* Mn3Co3Si3NiIr2 (F-43m, #216): ML-r2SCAN formation energy -0.5 eV per atom
* Ca5PaN5 (C2/m, #12): ML-r2SCAN formation energy -1.3 eV per atom